Properties predicted by machine learning for known or invented materials (not calculations):

Compound; Symmetry; Method; Lowest volume plasmon energy E_p [eV]
Sc2NiP2; P63/mmc; ML-r2SCAN meta-GGA; 17.9
Dy2RbAs2; P63/mmc; ML-r2SCAN meta-GGA; 10.6
Sr2SiPtBi4; Amm2, #38; ML-r²SCAN+rVV10; 12.4
Hf18Zn2B3As4; P-62m, #189; ML-r2SCAN meta-GGA; 18.7
DyAl2Pd2Ru2Rh2; Fmmm, #69; ML-r2SCAN meta-GGA; 15.9
URh3B; Pm-3m; ML-r2SCAN meta-GGA; 13.4
Ba2ZrYSe4; F-43m, #216; ML-r²SCAN+rVV10; 8.0
ordered Ba0.5Sr0.5Mg5; Pmmm, #47; ML-r2SCAN meta-GGA; 9.5
Sr2PtAu3Si4; P-4m2, #115; ML-r2SCAN meta-GGA; 14.2
Ba2Ir3CuSn4; P-4m2, #115; ML-r2SCAN meta-GGA; 12.0
BSbAs4P12; P-62m, #189; ML-r2SCAN meta-GGA; 18.1
Y2Pd2Si2N; Pma2, #28; ML-r2SCAN meta-GGA; 15.6
MnAl2In4Fe6Ru3; Cm, #8; ML-r2SCAN meta-GGA; 16.0
Mn2TaSe6; P-31m, #162; ML-r2SCAN meta-GGA; 19.9
ScV2Zn2CuRu6; I4/mmm; ML-r2SCAN meta-GGA; 13.3
Sc6B7RuWC7; P4/mmm, #123; ML-r2SCAN meta-GGA; 17.7
Zn5GaSi6Ge3Pt6; C2/c; ML-r2SCAN meta-GGA; 18.2
Pd2Au2In3; Cmmm, #65; ML-r2SCAN meta-GGA; 11.0
ordered SrCu2In0.5Al1.5; P-4m2, #115; ML-r2SCAN meta-GGA; 11.8
BaPtBi2; Cmcm; ML-r²SCAN+rVV10; 11.0
Ba2Ru2Li; C2/c; ML-r2SCAN meta-GGA; 8.6
VPdOsPt; Pmmm, #47; ML-r2SCAN meta-GGA; 15.2
Sc3Cr3Pd2Ag; P-62m, #189; ML-r2SCAN meta-GGA; 11.0
N5Pt6Al; Immm, #71; ML-r2SCAN meta-GGA; 15.4